Estimated by a model fitted to DFT

We ran ML-estimated r2SCAN+rVV10 on the In(001) [I4/mmm]/TbZn(110) [Pm-3m] interface and found that its ideal work of separation is 1.8 J/m². We ran ML-estimated r2SCAN+rVV10 on the Mn5Ge3(10-10) [P63/mcm]/Lu2O3(110) [Ia-3] interface (remark: this method failed a lab check: work of separation) and found that its ideal work of separation is 1.3 J/m². When the Li3N(11-20) [P6/mmm]/Cu2CdSiSe4(010) [Pmn21] interface is calculated with ML-estimated r2SCAN+rVV10, the ideal work of separation is 1.4 J/m². When the NiMnSb(110) [F-43m]/ZrRu(110) [Pm-3m] interface is calculated with ML-estimated r2SCAN+rVV10, the ideal work of separation is 3.4 J/m².